Estimates, from a fitted model

# ML-estimated microhardness [gigapascals]; ML-estimated bulk modulus B [GPa]; ML-estimated thermal conductivity [W/(m K)]
GaMo2Ru = 7.5 250 33
NiW = 6.8 270 41
HoF66 = 0.61 5.2 1.8
Cr3N2 = 16.1 270 14
HfNbTi0.97Cr0.03VZr = 3.51 110 13
TaAlP = 7.8 160 10
Gd5Co3 = 2.27 50 3.8
CuKSe0.03S0.97 = 1.17 34 1.8
Co7N3 = 7.5 220 4.1
cubic FeCoPdPt (space group Fm-3m, no. 225) = 2.10 200 62
PrCr2Si2 = 6.3 100 9
cubic PAg2Al (space group Fm-3m, no. 225) = 2.02 90 16
W0.24Re0.76 = 7.5 350 28
Zr4CoO3 = 9.9 180 9
Ta3Rh4 = 7.2 250 10
Yb2Hf2O7 (space group Fd-3m) = 14.4 190 2.7
CrCoFe = 3.13 180 26
Sm3Ga5S12 = 4.11 63 1.5
Ca0.9217La0.0093Mg2.061Al0.008 = 2.07 32 43
Ru3S0.06Te0.94 = 5.4 190 9
Zr2InBiPd2 = 4.94 110 4.3
DyCo2Sn = 6.0 120 16
Tl4Sn0.15Pb0.85Te3 = 1.06 29 0.49
Nb0.97Co0.03 = 1.56 180 35